Machine-learning estimates for known or invented materials (not calculations)

With ML-DFT-r2SCAN, we obtain for cubic KI(111) surface (Fm$\bar{3}$m) a VBM depth below vacuum of 5.75 eV.